| Crystal | Theory | Remark | Conduction band offset ΔEc (positive if lower in the substrate) [eV] |
|---|---|---|---|
| rhombohedral AlF3(01-12) on top of orthorhombic BaSiO3(001) | ML-r²SCAN+rVV10 with HSE06 band edges | - | 0.52 |
| R-3m GeSb2Te4(0001) on R-3c CaCO3(10-14) | ML-r²SCAN+rVV10 with HSE06 band edges | - | -4.05 |
| cubic NaCl(100) on top of α-B6O(10-11), lattice match 2 | ML-r²SCAN+rVV10 with HSE06 band edges | - | 0.70 |
| rhombohedral GeTe(11-20) on top of rhombohedral RbHoS2(0001) | ML-r²SCAN+rVV10 with HSE06 band edges | 4f levels left out | -2.71 |